Estimates, from a fitted model

# ML-estimated band gap energy [eV]
ClEr2LuO4 | 5.61
Na5Cr0.06Fe2.94F14 | 3.50
CH5N2SnCl3 | 3.42
TbB(SbO4)2 | 3.45
V2.95Co0.05BiPb3O12 | 2.37
Al2NiS4 (aluminum nickel sulfide) | 1.55
LaCd2PO6 (Cmc21) | 4.15
FeCuAs2NO8 | 2.34
O2RhSY | 1.49
LiGaBr4 (lithium tetrabromogallate) | 4.86
Cs3CuCl5 (cesium copper chloride) | 2.13
LiGa0.7In0.3Te2 (lithium gallium indium telluride) | 1.82
Tl2ZnSnTe4 (thallium zinc tin telluride) | 0.68
Mg6S5Cl2 | 4.58
NaGa(GeSe3)2 | 2.44
Fe0.852Cr1.988O4 (iron chromium oxide) (Fd-3m) | 2.26